Properties predicted by machine learning for materials that may not exist.

With ML-r²SCAN+rVV10, we obtain for a-Nb0.56La0.44O2.06 (remark: a learned potential made the glass) a density of 5.40 g/cm³.
Calculations on amorphous Lu52Ti48 oxynitride with 50% N with ML-r²SCAN+rVV10 (remark: a learned potential made the glass) yield a density of 7.18 g/cm³.
Calculations on a-In0.4Zn0.38Si0.22O1.42 with ML-r²SCAN+rVV10 (remark: a learned potential made the glass) yield a density of 5.41 g/cm³.
Calculations on a-Sb0.36S0.35Te0.29 with ML-r²SCAN+rVV10 (remark: a learned potential made the glass) yield a density of 4.93 g/cm³.
Calculations on a-S0.5P0.33Se0.17 with ML-r²SCAN+rVV10 (remark: a learned potential made the glass) yield a density of 2.52 g/cm³.
With ML-r²SCAN+rVV10, we obtain for a-BAlOx (B:Al = 91:9) (remark: a learned potential made the glass) a density of 2.05 g/cm³.
With ML-r²SCAN+rVV10, we obtain for amorphous Ge66Au34 oxynitride with 50% N (remark: a learned potential made the glass) a density of 6.30 g/cm³.
With ML-r²SCAN+rVV10, we obtain for amorphous In28Sb28Te34Se10 (remark: a learned potential made the glass) a density of 5.94 g/cm³.